| compound | symmetry | functional | remark | result |
|---|---|---|---|---|
| cubic manganese tin oxide Mn<sub>3</sub>SnO | #221 | ML-r²SCAN | - | average linear thermal expansivity at T = 300 K 17.0 ×10⁻⁶ K⁻¹ |
| monoclinic lithium calcium tantalum oxide Li<sub>2</sub>CaTa<sub>2</sub>O<sub>7</sub> | #7 | ML-HSE | - | high-frequency dielectric constant 4.00 |
| P21/c SrBiO3(011) on F-43m InSb(110) | - | ML-r²SCAN+rVV10 | this method failed a lab check | W<sub>sep</sub> 1.20 J/m^2 |
| orthorhombic Y-Zn-In-Ga compound Y<sub>6</sub>Zn<sub>15</sub>In<sub>2</sub>Ga | #38 | ML-r²SCAN | - | formation energy per atom -0.42 eV/atom |
| monolayer antimonene on Pt(110) | - | ML-r²SCAN+rVV10 | - | unrelaxed separation energy per unit area 3.27 J/m^2 |
| trigonal Lu-Pt-Ga compound Lu<sub>2</sub>PtGa<sub>3</sub>(01-11) surface | #164 | an ML model of the study of adsorption in HSE06 (starting from r²SCAN's structures) | - | OH adsorption energy (HSE06) -1.79 eV |
| NaYSrWO6 | P-1 | ML-r²SCAN+U | - | electron band mass 1.07 m0 |
| monolayer GaS on ZrSiTe | - | ML-r²SCAN+rVV10 | - | unrelaxed separation energy per unit area 0.24 J/m^2 |